Surrogate-model predictions

the ruthenium diboride-structured OsB2(110)/Cr(110) interface was studied in ML-predicted r2SCAN+rVV10 (remark: this method has passed no lab check, and failed one on pairs that react), where its reversible work per unit area to separate the interface into two free surfaces equals 4.7 J m⁻².
P2/c MgWO4(010) on P41212 TeO2(101) was studied in ML-predicted r2SCAN+rVV10, where its work per unit area to separate the interface into two free surfaces equals 0.6 J m⁻².
Within ML-predicted r2SCAN+rVV10, hexagonal WN(0001) deposited on cubic CaS(100) (remark: this method failed a lab check: work of separation) is found to have a work per unit area to separate the interface into two free surfaces of 1.4 J m⁻².
P63/mmc Co(10-11) on R-3m CdCl2(0001) was studied in ML-predicted r2SCAN+rVV10 (remark: this method failed a lab check: work of separation), where its work per unit area to separate the interface into two free surfaces equals 0.2 J m⁻².
hexagonal Ru(10-10) deposited on hexagonal LaSeF(0001) was studied in ML-predicted r2SCAN+rVV10 (remark: this method failed a lab check: work of separation), where its work per unit area to separate the interface into two free surfaces equals 1.2 J m⁻².
Within ML-predicted r2SCAN+rVV10, fluorite-type PrH2(110) deposited on orthorhombic Ru5Si3(110) is found to have a work per unit area to separate the interface into two free surfaces of 3 J m⁻².
Within ML-predicted r2SCAN+rVV10, tetragonal AgYTe2(001) deposited on rhombohedral NaInS2(10-11) is found to have a work per unit area to separate the interface into two free surfaces of 0.4 J m⁻².
Within ML-predicted r2SCAN+rVV10, Cmcm VB(010) on R3c BiAlO3(11-20) (remark: this method failed a lab check: work of separation) is found to have a work per unit area to separate the interface into two free surfaces of 3.5 J m⁻².
orthorhombic Sb2S3(100) deposited on cubic Li2Te(111) was studied in ML-predicted r2SCAN+rVV10, where its work per unit area to separate the interface into two free surfaces equals 0.3 J m⁻².
Within ML-predicted r2SCAN+rVV10, α-Ga(111) deposited on rhombohedral NaInSe2(10-14) (remark: this method failed a lab check: work of separation) is found to have a work per unit area to separate the interface into two free surfaces of 0.7 J m⁻².
bcc Nb(100) deposited on tetragonal GeO2(100) was studied in ML-predicted r2SCAN+rVV10 (remark: this method failed a lab check: work of separation), where its work per unit area to separate the interface into two free surfaces equals 3.9 J m⁻².
R-3c Ti2O3(0001) on Cmce Ga(100) was studied in ML-predicted r2SCAN+rVV10, where its work per unit area to separate the interface into two free surfaces equals 1.8 J m⁻².